Approximate values: calculated results with some random noise added.

Q: What is the approximate r2SCAN lowest energy found relative to the nearest pair (charge 0, 3.55 Å apart) for Be on Ga's site next to Cl on O's site in beta-Ga2O3 (C2/m)? A: about 1.0 eV.
The approximate r2SCAN data give the lowest energy found relative to the nearest pair (charge 0, 3.79 Å apart) for the chlorine-nitrogen pair (ClO–NO) in sapphire (aluminum(III) oxide) as about 0.08 eV.
What does approximate r2SCAN give for the lowest energy found relative to the nearest pair (charge -1, 5.45 Å apart) of the antimony-zinc pair (SbSi–ZnSi) in diamond cubic elemental silicon (Fd-3m)? about 0.6 eV.
Note that the approximate r2SCAN lowest energy found relative to the nearest pair (charge 0, 5.07 Å apart) for the aluminum-phosphorus pair (AlZn–PTe) in cubic zinc telluride is about 0.1 eV.
In the approximate r2SCAN description of the nitrogen-tantalum pair (NO–TaSn) in tetragonal rutile tin(IV) oxide, the lowest energy found relative to the nearest pair (charge 0, 4.83 Å apart) is 0.56 eV.
Note on the sulfur-zirconium pair (SO–ZrGa) in β-gallium sesquioxide (C2/m): lowest energy found relative to the nearest pair (charge +1, 4.4 Å apart) with approximate r2SCAN is about -0.42 eV.
According to approximate r2SCAN, the lowest energy found relative to the nearest pair (charge 0, 3.36 Å apart) for F on O's site next to N on O's site in HfSiO4 (I41/amd) equals about 0.20 eV.
Approximate r2SCAN lowest energy found relative to the nearest pair (charge +1, 3.85 Å apart) for the gallium-tellurium pair (GaSi–TeSi) in diamond cubic elemental silicon: about 0.67 eV.
The approximate r2SCAN number for the lowest energy found relative to the nearest pair (charge -1, 4.56 Å apart) of the gallium-titanium pair (GaZr–TiZr) in monoclinic zirconium(IV) oxide (P2_1/c) is -0.03 eV.
Checked the approximate r2SCAN lowest energy found relative to the nearest pair (charge 0, 3.69 Å apart) for the fluorine-yttrium pair (FO–YZr) in ordered Hf0.5Zr0.5O2 (Pc, an ordered alloy) and got about 0.4 eV.
For the molybdenum-nitrogen pair (MoW–NS) in 2H-tungsten(IV) sulfide, we find the approximate r2SCAN lowest energy found relative to the nearest pair (charge -1, 5.06 Å apart) to be -0.21 eV.
The short answer is that the approximate r2SCAN lowest energy found relative to the nearest pair (charge -1, 4.4 Å apart) for Hf on Zr's site next to N on O's site in monoclinic ZrO2 (P21/c) is about -0.1 eV.
For the aluminum-yttrium pair (AlSi–YZr) in zircon (ZrSiO4), the lowest energy found relative to the nearest pair (charge -2, 4.68 Å apart) at the approximate r2SCAN level of theory is about -0.15 eV.
In approximate r2SCAN, the lowest energy found relative to the nearest pair (charge -2, 3.88 Å apart) associated with the carbon-titanium pair (CO–TiZr) in monoclinic zirconium(IV) oxide (P2_1/c) is about 0.55 eV.
